1. LiMgTaO4 (space group Cmcm): ML-hybrid DFT (HSE06) high-frequency dielectric constant 3.11
2. amorphous Al16B12.2Hf9.9O62: ML-DFT (r2SCAN) (remark: a learned potential made the glass) static relative permittivity 9.5
3. CaGa2SiS6 (space group P1): ML-r²SCAN+rVV10 isotope-pure κph at T = 300 K, averaged over directions (BTE, r2SCAN) 1.25 W/m·K
4. HfGa7 (space group Fm-3m): ML-DFT (r2SCAN) plasma energy ħω_p 7.29 eV
5. In2Si3O3N4 (space group P-421m), (110) surface: ML-DFT (r2SCAN) ionisation energy 5.79 eV
6. Cu3Au(111)/NaTaO3(010) (orthorhombic perovskite type): ML-r²SCAN+rVV10 with HSE06 band edges barrier height ΦBn 0.69 eV
7. GaW on a-Al2O3, with 4.5 O/nm² at the interface: ML-DFT (r2SCAN) (remark: a learned potential made the glass) ideal work of separation with unrelaxed surfaces 1.98 J/m^2
8. CdSe(10-10) contacted by Ga: ML-DFT (r2SCAN) specific interface energy γi 0.32 J/m^2
9. Sr5Cu2(112) surface (space group Ibam): ML-DFT (r2SCAN) E_surf 0.43 J/m^2
10. PtCo4VS8 (space group R3m), paired Co-on-V and V-on-Co antisites, charge: 0: ML-DFT (r2SCAN) E_f (close antisite pair) 0.07 eV
11. UO2(SO4) (space group P21/c): ML-DFT (r2SCAN) mh 7.2 m_e
12. K2Cr2TiSe6 (space group C2/m): ML-r²SCAN+rVV10 effective mass of electrons 2.37 m_e
13. Ca6SrO8 (space group Fm-3m), neutral Sr vacancy, Sr-rich conditions: ML-DFT (r2SCAN) formation energy 8.87 eV
14. amorphous Si26.9P7.1B3.4O35.1N27.6: ML-r²SCAN+rVV10 (remark: a learned potential made the glass) formation energy per atom -1.91 eV per atom
15. β-Ga0.75Al1.25O3/β-Ga1.25Al0.75O3 heterostructure, coherently strained to (−201)-oriented β-Al0.5Ga1.5O3: an ML model of a dielectric-dependent hybrid with spin–orbit coupling (remark: this method failed a lab check) valence band offset of β-Al1.25Ga0.75O3 with respect to β-Al0.75Ga1.25O3 -0.16 eV
16. β-LuScO3/β-Al1.5Ga0.5O3 on β-Al0.5In0.25Ga1.25O3(001): an ML model of a dielectric-dependent hybrid with spin–orbit coupling (remark: this method failed a lab check) conduction band offset of β-Al1.5Ga0.5O3 with respect to β-LuScO3 -0.72 eV
17. NaLiHfO3 (space group C2/c): ML-DFT (r2SCAN) average linear thermal expansion coefficient at 300 K 16.5 ppm/°C
18. AcPdCu (space group Pnma), (101) surface: ML-RPBE RPBE adsorption energy of CH3 0.68 eV
19. AgCuIn2S4 (space group I-42m), H interstitial defect: ML-hybrid DFT (HSE06) (remark: further charges may be stable) (+1/0) level relative to the valence band maximum 1.06 eV
20. Hf7SiO16 (space group P1), neutral O vacancy, O-rich conditions: ML-DFT (r2SCAN) formation energy 6.19 eV
21. ZnS0.4375Se0.5625/AlAs0.125P0.875 on MgS0.875Se0.125(110): ML-HSE06 with spin–orbit coupling (remark: this method failed a lab check) conduction band offset of AlAs0.125P0.875 with respect to ZnS0.4375Se0.5625 -0.02 eV
22. largely disordered Ti3Sc on amorphous HfO2: ML-DFT (r2SCAN) (remark: a learned potential made the glass; this method failed a lab check) Φm,eff 3.51 eV
23. Ca2Cu3O5 (space group Cmmm), O hopping between interstitial positions, ion charge: -2, path: the easiest: ML-r²SCAN on a learned potential's paths diffusion barrier 1.32 eV
24. monolayer SnO on Ti(0001): ML-r²SCAN+rVV10 with HSE06 band edges (remark: this method failed a lab check) barrier height ΦBn 1.63 eV